Estimates from a network trained on simulations for materials that may not exist

an ML model of a dielectric-dependent hybrid + SOC run on Ba₀.₅Sr₀.₅TiO₃/SrHf₀.₇₅Ti₀.₂₅O₃ interface (substrate: PbZr₀.₂₅Sn₀.₇₅O₃(001)) (remark: this method failed a lab check) finished: conduction-band edge of SrHf₀.₇₅Ti₀.₂₅O₃ above that of Ba₀.₅Sr₀.₅TiO₃ = 0.99 eV
ML-r²SCAN run on amorphous SiO₂–HfO₂ dielectric stack incorporating a layer of Te–Sc–O with cation fractions of 75% Te and 25% Sc (remark: a learned potential made the glass; this method failed a lab check; the HfO2 is largely crystalline) finished: shift in threshold voltage = -0.703 V